formula & theory & remark & static relative permittivity \\
\hline
Ta$_{0.57}$Y$_{0.43}$O$_{0.83}$N$_{0.83}$ glass & ML-r²SCAN & a learned potential made the glass & 23.5 \\
amorphous Zr52Pb25Ti23 oxide & ML-r²SCAN & a learned potential made the glass & 24.0 \\
HfO$_2$-BaO-TiO$_2$ glass (molar ratio 53:42:5) & ML-r²SCAN & a learned potential made the glass & 15.5 \\
amorphous Y88N6H6 at 2.381 g/cm³ & ML-r²SCAN & a learned potential made the glass & 16.2 \\